Approximate values from a learned model for known or invented materials (not first-principles results)

According to ML-r2SCAN, ZnPrRbSe₃ in Cmcm has a hole mass of 0.9 m0.
According to ML-r2SCAN, ZrSr₂GeS₅ in Cmc2₁ has a hole mass of 0.7 m0.
At the ML-r2SCAN+rVV10 level, AgNbOI4 in C2 shows a hole mass of 0.8 m0.
According to ML-r2SCAN+U, MgP₄O₈ in Cm has a hole mass of 2.4 m0.
At the ML-r2SCAN+U level, PuLa₂O₆ in Immm shows a hole mass of 3 m0.
According to ML-r2SCAN, ZnKO₂H₅F₄ in Cmc2₁ has a hole mass of 6 m0.
At the ML-r2SCAN+rVV10 level, Pt₂GeO₆ in P4₂/mnm shows a hole mass of 2.4 m0.
According to ML-r2SCAN, YbKRb₂F₆ in P2₁/c has a hole mass of 44 m0.